amorphous Ni51Ti32Zr17 was studied in ML-r²SCAN (remark: a learned potential made the glass; the modulus is about 15% above a fully relaxed glass's), where its Young's modulus equals 102 GPa.

Within ML-r²SCAN+rVV10, amorphous Ni0.52N0.25H0.13Si0.1 (density 1.729 g/cm³) (remark: a learned potential made the glass) is found to have a Young's modulus of 94 GPa.